# Properties predicted by machine learning (not simulated directly)

Compound; Symmetry; Functional; Absolute value of the hydrostatic piezoelectric modulus dh [pC/N]
BeTe₅Zn₄; I-4m2; ML-r2SCAN; 0.07